Approximate values from a learned model for real and hypothetical materials (not first-principles results).

compound & symmetry & case & functional & remark & (+/0) defect level above the top of the valence band [eV] \\
\hline
ZnAgPS4 & #82 & phosphorus on the sulfur site & ML-HSE & further charges may be stable & 0.51 \\
VLi6O5Cl & #216 & missing oxygen atom & ML-DD-RSH-CAM & further charges may be stable & 5.22 \\
BaSbO2Cl & Cmcm & N on Sb's site & ML-r2SCAN with HSE06 band edges & further charges may be stable & 0.79 \\
GeSi2Se6 & #43 & missing silicon atom & ML-r2SCAN+rVV10 with HSE06 band edges & further charges may be stable & 0.61 \\
ZnGa3ON3 & P1 & Co on Zn's site & ML-r2SCAN with HSE06 band edges & further charges may be stable & 0.98 \\
Sc3BeC2H2F & #186 & missing fluorine atom & ML-r2SCAN with HSE06 band edges & further charges may be stable & 0.94 \\
GaScZnO4 & #63 & scandium on the zinc site & ML-DD-RSH-CAM & further charges may be stable & 5.46 \\
Sr6SeTe5 & #12 & substitutional fluorine impurity at the selenium site & ML-DD-RSH-CAM & further charges may be stable & 2.81 \\
Na2InGaO4 & P-3m1 & Na on In's site & ML-r2SCAN with HSE06 band edges & further charges may be stable & 0.75 \\
Ca4GeAs2Se9 & #14 & substitutional fluorine impurity at the selenium site & ML-HSE & further charges may be stable & 1.18 \\
Zn3CaO4 & #8 & hydrogen at an interstitial site & ML-HSE & further charges may be stable & 2.98 \\
TiPtGe & F-43m & N on Ge's site & ML-HSE & further charges may be stable & 0.20 \\
monoclinic lithium boronitride & - & substitutional silicon impurity at the nitrogen site & ML-HSE & further charges may be stable & 1.96 \\
magnesium fluorotitanate & #166 & fluorine self-interstitial & ML-HSE & further charges may be stable & 1.28 \\
calcium chlorofluoride & #129 & missing chlorine atom & ML-r2SCAN with HSE06 band edges & further charges may be stable & 5.67 \\
HfNiBeS4 & #91 & beryllium on the nickel site & ML-HSE & further charges may be stable & 0.06 \\
ZnLa2SiO6 & #14 & silicon on the zinc site & ML-DD-RSH-CAM & further charges may be stable & 5.49 \\
NaMg4P3 & R-3m & Mg on Na's site & ML-HSE & further charges may be stable & 1.98 \\
NbAgBaSe4 & #11 & selenium on the silver site & ML-HSE & further charges may be stable & 0.84 \\
Au2C3O9 & #199 & oxygen self-interstitial & ML-r2SCAN with HSE06 band edges & further charges may be stable & 1.19 \\
Ga2Ni3Si3O12 & #230 & gallium on the silicon site & ML-HSE & further charges may be stable & 0.31 \\
InGaAs2 & I-42d & Sn on In's site & ML-HSE & further charges may be stable & 0.84 \\
MgSrGe2O6 & #15 & substitutional nitrogen impurity at the oxygen site & ML-HSE & further charges may be stable & 1.57 \\
lanthanum monosilicate & #15 & substitutional nitrogen impurity at the oxygen site & ML-HSE & further charges may be stable & 1.27 \\
LaAlO3 & R-3c & Ti on Al's site & ML-HSE & further charges may be stable & 3.75 \\
dirhodium trioxide(II) & - & substitutional fluorine impurity at the oxygen site & ML-r2SCAN with HSE06 band edges & further charges may be stable & 2.10 \\
Se4O9 & #148 & missing selenium atom & ML-HSE & further charges may be stable & 1.51 \\
Mg2W3O8 & P63mc & O vacancy & ML-DD-RSH-CAM & further charges may be stable & 1.49 \\
GaTe & P63/mmc & F on Te's site & ML-HSE & further charges may be stable & 0.22 \\
Ca2Ga2Se2S3 & P-3m1 & interstitial Ga & ML-DD-RSH-CAM & further charges may be stable & 2.40 \\
AlScSr2O5 & #36 & missing oxygen atom & ML-r2SCAN with HSE06 band edges & further charges may be stable & 4.44 \\
praseodymium orthoaluminate & #62 & substitutional magnesium impurity at the aluminum site & ML-r2SCAN with HSE06 band edges & further charges may be stable; 4f levels left out & 0.39 \\